Task: estimate the ML-r2SCAN result for Sc in Al at 800 K.
Answer: grain boundary segregation free energy -0.36 eV